ML-r²SCAN, from the Fermi surface gives MoO2Ta3 (Pmc21, no. 26) an average plasma frequency ωp of 3.1 eV.

ML-r2SCAN predicts that As8MnRu3 (P2/m, no. 10) has a plasma frequency ωp of 1.7 eV.